Machine-learning estimates, not calculations

ML-estimated r²SCAN+rVV10 run on Ta2C(0001) (P-3m1)/GaP(100) (F-43m) (remark: this method failed a lab check: work of separation) finished: ideal work of separation = 3.45 J/m2
ML-estimated r²SCAN+rVV10 run on CaTi2O4(001) (Cmcm)/BeSe(110) (F-43m) (remark: this method failed a lab check: work of separation) finished: ideal work of separation = 0.89 J/m2
ML-estimated r²SCAN+rVV10 run on KN3(001) (I4/mcm)/CuPN2(101) (I-42d) finished: ideal work of separation = 0.67 J/m2
ML-estimated r²SCAN+rVV10 run on Fm-3m K2S(110) on P21/m ZrSe3(001) finished: ideal work of separation = 0.35 J/m2
ML-estimated r²SCAN+rVV10 run on ThNi2(10-11) (P6/mmm)/DyH2(110) (Fm-3m) finished: ideal work of separation = 1.96 J/m2
ML-estimated r²SCAN+rVV10 run on TiB2(0001) (P6/mmm)/InSe(0001) (R3m) (remark: this method failed a lab check: work of separation) finished: ideal work of separation = 2.44 J/m2
ML-estimated r²SCAN+rVV10 run on Ta(100) (Im-3m)/Zn3Mo2O9(001) (P2_1/m) (remark: this method failed a lab check: work of separation) finished: ideal work of separation = 3.14 J/m2
ML-estimated r²SCAN+rVV10 run on Pnma Ir3Si4(100) on I4/mcm AgAuF4(100) (remark: this method failed a lab check: work of separation) finished: ideal work of separation = 3.93 J/m2
ML-estimated r²SCAN+rVV10 run on La4Ti3O12(0001) (R-3)/Na3Sb(10-10) (P6_3/mmc) finished: ideal work of separation = 1.18 J/m2
ML-estimated r²SCAN+rVV10 run on Cu(111) on Si3N4(0001) (α-silicon nitride structure) (remark: this method failed its lab check) finished: ideal work of separation = 1.75 J/m2
ML-estimated r²SCAN+rVV10 run on Sr2Nb5O9(001) (P4/mmm)/Pt2B(10-10) (P6_3/mmc) finished: ideal work of separation = 1.86 J/m2
ML-estimated r²SCAN+rVV10 run on P4/mcc NbTe4(100) on P63mc CdS(10-10) (remark: this method failed a lab check: work of separation) finished: ideal work of separation = 0.3 J/m2
ML-estimated r²SCAN+rVV10 run on Pa-3 PdAs2(100) on F-43m VFeSb(100) (remark: this method failed a lab check: work of separation) finished: ideal work of separation = 2.8 J/m2
ML-estimated r²SCAN+rVV10 run on YGa2(10-11) (P6/mmm)/Hf(0001) (P6_3/mmc) finished: ideal work of separation = 3.06 J/m2
ML-estimated r²SCAN+rVV10 run on P63/mmc BaNiO3(10-10) on C2/m In2Ge2O7(110) finished: ideal work of separation = 0.55 J/m2
ML-estimated r²SCAN+rVV10 run on HfGe2(010) (Cmcm)/Si3Ge(110) (P-4m2) [diamond structure (100)] (remark: this method failed a lab check: work of separation) finished: ideal work of separation = 2.5 J/m2
ML-estimated r²SCAN+rVV10 run on Rh(001) on YAlO3(010) (orthorhombic perovskite type) (remark: this method failed a lab check: a work of adhesion's change between two substrates) finished: ideal work of separation = 2.38 J/m2
ML-estimated r²SCAN+rVV10 run on P6/mmm FeSn(10-10) on Cmcm NbB(010) finished: ideal work of separation = 3.16 J/m2
ML-estimated r²SCAN+rVV10 run on TiSi2(001) (Fddd)/Cu2CdGeSe4(001) (I-42m) (remark: this method failed a lab check: work of separation) finished: ideal work of separation = 1.41 J/m2
ML-estimated r²SCAN+rVV10 run on IrGe4(10-11) (P3_121)/CoSi(100) (P2_13) finished: ideal work of separation = 2.41 J/m2
ML-estimated r²SCAN+rVV10 run on BeS(100) (F-43m)/ScBO3(10-14) (R-3c) finished: ideal work of separation = 1.09 J/m2
ML-estimated r²SCAN+rVV10 run on Ta3AlC2(0001) (P6_3/mmc)/Rb2PtS2(011) (Immm) (remark: this method failed a lab check: work of separation) finished: ideal work of separation = 0.52 J/m2
ML-estimated r²SCAN+rVV10 run on Ta3B2(100) (P4/mbm)/Nb3Se4(10-10) (P6_3/m) finished: ideal work of separation = 2.06 J/m2
ML-estimated r²SCAN+rVV10 run on Be(0001) on Ta2C(01−12) (anti-CdI2 type) (remark: this method has passed no lab check, and failed one on pairs that react) finished: ideal work of separation = 3.46 J/m2
ML-estimated r²SCAN+rVV10 run on Ru2Si(010) (Pnma)/PbSb2O6(10-11) (P-31m) (remark: this method failed a lab check: work of separation) finished: ideal work of separation = 1.84 J/m2
ML-estimated r²SCAN+rVV10 run on Pd(001) on Zr-ended SrZrO3(010) (orthorhombic perovskite structure) (remark: this method failed a lab check: a work of adhesion's change between two substrates) finished: ideal work of separation = 1.46 J/m2
ML-estimated r²SCAN+rVV10 run on Pm-3m TmIn3(111) on P63/mmc Tb(0001) finished: ideal work of separation = 2.26 J/m2
ML-estimated r²SCAN+rVV10 run on Bi(0001) on CaWO4(001) (scheelite type) (remark: this method failed a lab check: a work of adhesion's change between two substrates) finished: ideal work of separation = 0.27 J/m2
ML-estimated r²SCAN+rVV10 run on Pnma Cr3C(010) on P4/mmm CoPt(001) finished: ideal work of separation = 5.84 J/m2
ML-estimated r²SCAN+rVV10 run on YGa2(10-11) (P6/mmm)/YGe3(001) (Cmcm) finished: ideal work of separation = 1.87 J/m2
ML-estimated r²SCAN+rVV10 run on Pnma NiGe(011) on Fm-3m Ir(111) finished: ideal work of separation = 3.29 J/m2
ML-estimated r²SCAN+rVV10 run on TiSi(001) (Pnma)/LuMg(100) (Pm-3m) finished: ideal work of separation = 2.72 J/m2